Ga(Si) in ordered Hf0.875Zr0.125SiO4 (Cmmm, no. 65) was studied in ML-r²SCAN with HSE06 band edges (remark: further charges may be stable), where its (0/-) thermodynamic transition level above the valence band edge equals 0.86 eV.
Ni(Ga) in Ga6Ca5O14 (P21/c, no. 14) was studied in ML-HSE (remark: further charges may be stable), where its (0/-) thermodynamic transition level above the valence band edge equals 2.16 eV.